Estimated by a model fitted to DFT

With surrogate r²SCAN+rVV10, we obtain for InI(010) [Cmcm] covered by TiSi(210) [Pnma] (remark: this method failed a lab check: work of separation) a work of separation of 0.83 J/m².
With surrogate r²SCAN+rVV10, we obtain for Fd-3m YIr2(100) on P-62m Pt2Ge(10-10) a work of separation of 3.58 J/m².